Machine-learning estimates, not calculations

With surrogate HSE06, we obtain for a Sb–F defect pair (Sb_Si–Fᵢ) in 4H-SiC an association energy (isolated defects minus complex) for neutral defects of 3.73 eV.
Calculations on a Be–Be defect pair (Be_Si–Be_Si) in β-Si₃N₄ with ML-predicted HSE06 yield an association energy (isolated defects minus complex) for Be_Si⁰ + Be_Si⁰ + h⁺ ⇌ (Be_Si–Be_Si)⁺ of 1.28 eV.
Calculations on a C–H defect pair (C_Hf–Hᵢ) in monoclinic HfO₂ (P2₁/c) with surrogate HSE06 yield an association energy (isolated defects minus complex) for Fermi level at the host's own trapped hole's level of 0.59 eV.
Calculations on an As–Cr defect pair (As_Ga–Crᵢ) in CuAu-I ordered In₀.₅Ga₀.₅As (P4̄m2) (chemically ordered alloy) with ML-HSE06 yield an association energy (isolated defects minus complex) for neutral defects of 0.77 eV.